crystal; symmetry; theory; spin splitting of the conduction band [meV]
Cs4Ga6K2O3S3Se6; Cm; ML-r2SCAN + spin-orbit coupling; 0.0
ZnPo; Cm; ML-r2SCAN + spin-orbit coupling; 23.5
Cs2F4OTe; Cmcm; ML-r2SCAN + spin-orbit coupling; 0.0
C8H16Sr2O14; P-1; ML-r2SCAN + spin-orbit coupling; 0.0
Ba2MnHfTe5 (barium manganese hafnium telluride); Cmc2_1; ML-r2SCAN + spin-orbit coupling; 0.3
Li7NaPoS6; C2/c; ML-r2SCAN + spin-orbit coupling; 0.0
C17H11BrN2; P-1; ML-r2SCAN + spin-orbit coupling; 0.0
F16PbSb2Sr; C2; ML-r2SCAN + spin-orbit coupling; 0.0
AtCN; P4/nmm; ML-r2SCAN + spin-orbit coupling; 0.0
Sr3Al2N4 (strontium aluminum nitride); C2/c; ML-r2SCAN + spin-orbit coupling; 0.0
BaSc2Se4; P2/m; ML-r2SCAN + spin-orbit coupling; 0.0
Ca2S5Se8Si5Sr; I4_122; ML-r2SCAN + spin-orbit coupling; 0.1
Br6CdCeI5Li; P2_1/m; ML-r2SCAN + spin-orbit coupling; 0.0
Br10FeSe10; P4/n; ML-r2SCAN + spin-orbit coupling; 0.0
Cu4GdP10 (copper gadolinium phosphide); P6_2; ML-r2SCAN + spin-orbit coupling; 0.1
Ca2F25HP4Ra4; P-1; ML-r2SCAN + spin-orbit coupling; 0.0